CoPd4S (P21/m), (001) face
functional: ML-RPBE
RPBE E_ad(CO): -1.20 eV